Surrogate-model predictions

When CoGa3(111) [P4_2/mnm]/MgB4(100) [Pnma] is calculated with surrogate r²SCAN+rVV10 (remark: this method failed a lab check: work of separation), the work of interfacial separation is 1.6 J m⁻².